Machine-learning estimates, not calculations

ML-predicted r²SCAN+rVV10 predicts that cubic C (100)/cubic ZnS (100) has an interface separation energy of 2.95 J m-2.
ML-predicted r²SCAN+rVV10 gives NiAl (110)/tetragonal MoO2 (100) an interface separation energy of 1.42 J m-2.
ML-predicted r²SCAN+rVV10 predicts that NiGe (101)/AlInP2 (112) [zincblende (110)] (remark: this method failed a lab check: work of separation) has an interface separation energy of 1.67 J m-2.
ML-predicted r²SCAN+rVV10 predicts that Rh (111)/TlCl (100) (remark: this method failed a lab check: work of separation) has an interface separation energy of 0.78 J m-2.
ML-predicted r²SCAN+rVV10 predicts that CsCl (110)/Co3O4 (110) has an interface separation energy of 0.82 J m-2.
ML-predicted r²SCAN+rVV10 predicts that Cmcm FeAl6(001) on R-3m Ca2AsI(0001) (remark: this method failed a lab check: work of separation) has an interface separation energy of 0.29 J m-2.
ML-predicted r²SCAN+rVV10 predicts that ScTe (10-13)/RbTmS2 (0001) (remark: this method failed a lab check: work of separation) has an interface separation energy of 0.43 J m-2.
ML-predicted r²SCAN+rVV10 gives P63/m Nb3S4(10-10) on Fm-3m ErSb(100) an interface separation energy of 1.25 J m-2.
ML-predicted r²SCAN+rVV10 predicts that YGe (111)/Bi (01-12) has an interface separation energy of 1.12 J m-2.
ML-predicted r²SCAN+rVV10 gives Cd(0001) on La-ended La2SiO5(010) (X1 oxyorthosilicate structure) (remark: this method failed a lab check: a work of adhesion's change between two substrates) a work of interfacial separation per unit area of 0.59 J m-2.
ML-predicted r²SCAN+rVV10 gives NbPd3 (001)/HoTl (111) an interface separation energy of 3.21 J m-2.
ML-predicted r²SCAN+rVV10 predicts that CaGa2As2 (10-14)/CsN3 (112) has an interface separation energy of 0.53 J m-2.
ML-predicted r²SCAN+rVV10 predicts that Pa (101)/DyH2 (111) has an interface separation energy of 2.28 J m-2.
ML-predicted r²SCAN+rVV10 predicts that Os (0001)/ScAlO3 (001) (remark: this method failed a lab check: work of separation) has an interface separation energy of 1.82 J m-2.
ML-predicted r²SCAN+rVV10 predicts that Mo5Ge3 (110)/V3Sb (110) has an interface separation energy of 5.29 J m-2.
ML-predicted r²SCAN+rVV10 gives FeCo (110)/CuGaSe2 (110) (remark: this method failed a lab check: work of separation) an interface separation energy of 1.89 J m-2.
ML-predicted r²SCAN+rVV10 gives Fm-3m TiN(100) on Pm-3m YB6(110) an interface separation energy of 2.29 J m-2.
ML-predicted r²SCAN+rVV10 gives I4/mmm Y2BiO2(101) on Fd-3m LaNi2(100) an interface separation energy of 2.14 J m-2.
ML-predicted r²SCAN+rVV10 predicts that a Sr (111) coating on HfO2 (−111) (baddeleyite type) (remark: this method failed a lab check: a work of adhesion's change between two substrates) has a work of interfacial separation per unit area of 1.04 J m-2.
ML-predicted r²SCAN+rVV10 gives BaNbO3 (100)/ThGe (100) an interface separation energy of 1.51 J m-2.
ML-predicted r²SCAN+rVV10 predicts that Pm-3m SrMnO3(111) on R-3m GaGeTe(0001) has an interface separation energy of 0.52 J m-2.
ML-predicted r²SCAN+rVV10 gives Zr(0001) on ZrSiO4(101) (zircon structure) (remark: this method failed a lab check: a work of adhesion's change between two substrates) a work of interfacial separation per unit area of 2.21 J m-2.
ML-predicted r²SCAN+rVV10 gives Pm-3m Sc3InN(100) on P21/m Nb2Se3(10-1) an interface separation energy of 1.66 J m-2.
ML-predicted r²SCAN+rVV10 predicts that I4/mcm Ir3Si(001) on Pm-3m TiIr3(100) has an interface separation energy of 7.18 J m-2.